# Values estimated by a neural network for known or invented materials (not first-principles results)

Task: estimate the ML-r2SCAN result for the (131) surface of Cr6CuNiSe2 (space group C2/m).
Answer: surface formation energy 0.92 J m⁻²